Machine-learning estimates, not calculations

formula  symmetry  case  theory  remark  result
monoclinic HfO2  -  nearest-neighbor pair of a Ni_i interstitial and a Cu interstitial  ML-estimated HSE06  shallow levels aren't counted  energy of the +4/+3 transition below the conduction band bottom 4.01 eV
rock-salt MgO  -  first-neighbour pair formed by the P-on-O substitution and C at an interstitial site  ML-estimated HSE06  -  energy released by the reaction P_O(+1) + C_i(+3) → P_O–C_i(+4) 1.55 eV
β-Ga2O3  -  complex of Zn substituting for Ga and Ta at a site normally held by Ga at nearest-neighbour separation  estimated HSE06  shallow levels aren't counted  position of the +2/+1 level above the VBM 0.27 eV
zinc-blende GaAs  -  first-neighbour pair formed by Si at a site normally held by Ga and an extra Cu atom between lattice sites  ML-HSE06  -  binding energy (positive if they attract) (Si_Ga(+1) + Cu_i(-1) → Si_Ga–Cu_i(0)) 0.71 eV
monoclinic ZrO2  -  As_O-Cl_i complex  ML-HSE06  shallow levels aren't counted  transition level above valence band (0/-1) 2.93 eV
Al2O3  C2/m  Te hopping via vacancies, θ-phase, on O's site, paired with a vacancy of O, charge +2  ML-r2SCAN  -  migration enthalpy 2.93 eV
HfSiO4  I41/amd  phosphorus at an oxygen site paired with a copper atom at an interstitial site  ML-estimated HSE06  shallow levels aren't counted  (+2/+1) level measured from the valence band maximum 2.07 eV
4H-silicon carbide  P6₃mc, hexagonal  C-site vanadium paired with Si-site Mg  estimated HSE06 hybrid DFT  -  binding energy (positive if they attract) (Fermi level at the conduction band's bottom) 0.18 eV
Si  Fd-3m  N_Si with a neighbouring V_Si in the +2 charge state, diamond-cubic  ML-predicted r2SCAN  -  migration enthalpy 2.87 eV
alpha-quartz SiO2  P3221  one Na atom in an interstitial position and Ca on the Si sublattice on neighbouring sites  surrogate HSE06  -  equilibrium binding energy at the conduction band's bottom 0.63 eV
WS2  -  Hf atom at an interstitial site, q = 0, bulk 2H  surrogate r2SCAN  -  migration energy 1.56 eV
diamond  -  Pd_C-V_C pair  ML-predicted HSE06  -  reaction energy gain for Pd_C(+1) + v_C(0) → Pd_C–v_C(+1) 8.77 eV
wurtzite AlN  P63mc  C on Al's site next to Y on Al's site  estimated HSE06  -  charge-conserving binding energy for C_Al(-2) + Y_Al(0) → C_Al–Y_Al(-2) 1.03 eV
Hf0.5Zr0.5O2 in hafnia's polar orthorhombic form, with Hf and Zr in alternate (001) planes  -  Zn_Hf substitutional defect paired with substitutional La on the Zr site at nearest-neighbour distance  ML-estimated HSE06  shallow levels aren't counted  +2/+1 level, VBM-referenced 0.42 eV
zinc-blende ZnTe  -  As_Zn-Fe_i pair  estimated HSE06  shallow levels aren't counted  ε(+2/+1) referenced to the valence band edge 0.46 eV
germanium  -  extra, interstitial C atom beside Lu replacing a Ge atom  surrogate HSE06  -  pair binding energy for a Fermi level at the valence band's top 1.09 eV